Estimated by a model fitted to DFT

At the ML-predicted r²SCAN+rVV10 level, rhombohedral RbHoSe2(11-20) on an InSe(0001) (P63/mmc) substrate shows a work of interfacial separation of 0.27 J m⁻².
According to ML-predicted r²SCAN+rVV10, cubic CdSe(110) on an orthorhombic Rh2S3(001) substrate has a work of interfacial separation of 0.83 J m⁻².